ML-r²SCAN+rVV10 gives CuPd(110) in contact with Si-terminated Mo3Si(110) (A15 structure) (remark: this method failed a lab check) an equilibrium wetting angle θeq of 26 °.

ML-r²SCAN+rVV10 predicts that Zn(0001) in contact with TiN(001) (rock salt structure) (remark: this method failed a lab check) has an equilibrium wetting angle θeq of 11 °.

ML-r²SCAN+rVV10 predicts that Pt(001) on N-ended Ta2N(0001) (ε-Fe2N structure) (remark: this method failed a lab check) has an equilibrium wetting angle θeq of 87 °.

ML-r²SCAN+rVV10 gives CoAl(110) on RuB2(210) (ruthenium diboride structure) (remark: this method failed a lab check) an equilibrium wetting angle θeq of 70 °.

ML-r²SCAN+rVV10 gives Ca(111) in contact with KCl(110) (rock salt structure) (remark: this method failed a lab check) an equilibrium wetting angle θeq of 111 °.

ML-r²SCAN+rVV10 gives Ir(001) in contact with Nb-terminated Nb2AlC(0001) (211 MAX structure) (remark: this method failed a lab check) an equilibrium wetting angle θeq of 23 °.

ML-r²SCAN+rVV10 predicts that Cd(0001) on ScB2(10−11) (aluminium diboride structure) (remark: this method failed a lab check) has an equilibrium wetting angle θeq of 0 °.

ML-r²SCAN+rVV10 predicts that Ru(0001) in contact with Mo2C(110) (ζ-Fe2N structure) (remark: this method failed a lab check) has an equilibrium wetting angle θeq of 65 °.

ML-r²SCAN+rVV10 predicts that Ca(111) in contact with TiB(101) (FeB structure) (remark: this method failed a lab check) has an equilibrium wetting angle θeq of 0 °.

ML-r²SCAN+rVV10 gives Ir(111) on V-ended SrVO3(001) (cubic perovskite structure) (remark: this method failed a lab check) an equilibrium wetting angle θeq of 115 °.

ML-r²SCAN+rVV10 gives AgMg(110) in contact with Al2O3(01−12) (corundum structure) (remark: this method failed a lab check) an equilibrium wetting angle θeq of 81 °.

ML-r²SCAN+rVV10 gives Pt(111) in contact with Al2SiO5(101) (andalusite structure) (remark: this method failed a lab check) an equilibrium wetting angle θeq of 127 °.

ML-r²SCAN+rVV10 gives Ag(111) in contact with B-terminated Ta2B(001) (CuAl2 structure) (remark: this method failed a lab check) an equilibrium wetting angle θeq of 1 °.

ML-r²SCAN+rVV10 predicts that Co(0001) in contact with Ta2Si(112) (CuAl2 structure) (remark: this method failed a lab check) has an equilibrium wetting angle θeq of 45 °.

ML-r²SCAN+rVV10 predicts that TiN(001) in contact with Bi2O3(010) (bismite structure) (remark: this method failed a lab check) has an equilibrium wetting angle θeq of 117 °.

ML-r²SCAN+rVV10 predicts that Cu3Au(111) on Mo2C(111) (ζ-Fe2N structure) (remark: this method failed a lab check) has an equilibrium wetting angle θeq of 31 °.

ML-r²SCAN+rVV10 gives Ru(0001) in contact with GaPO4(01−12) (berlinite structure) (remark: this method failed a lab check) an equilibrium wetting angle θeq of 125 °.

ML-r²SCAN+rVV10 gives Pt(001) on La-ended La2SiO5(010) (X1 oxyorthosilicate structure) (remark: this method failed a lab check) an equilibrium wetting angle θeq of 121 °.

ML-r²SCAN+rVV10 predicts that Rh(001) in contact with CaCO3(10−14) (calcite structure) (remark: this method failed a lab check) has an equilibrium wetting angle θeq of 136 °.

ML-r²SCAN+rVV10 gives Os(0001) on LiCl(001) (rock salt structure) (remark: this method failed a lab check) an equilibrium wetting angle θeq of 150 °.

ML-r²SCAN+rVV10 gives Cr(110) in contact with Ti-terminated Ti3SiC2(0001) (312 MAX structure) (remark: this method failed a lab check) an equilibrium wetting angle θeq of 66 °.

ML-r²SCAN+rVV10 gives Fe(110) in contact with Ti-terminated Ti3AlC2(0001) (312 MAX structure) (remark: this method failed a lab check) an equilibrium wetting angle θeq of 52 °.

ML-r²SCAN+rVV10 predicts that NiAl(110) in contact with Nb2O5(110) (B-type pentoxide structure) (remark: this method failed a lab check) has an equilibrium wetting angle θeq of 120 °.

ML-r²SCAN+rVV10 predicts that Na(110) in contact with Ga2O3(100) (β-gallia structure) (remark: this method failed a lab check) has an equilibrium wetting angle θeq of 3 °.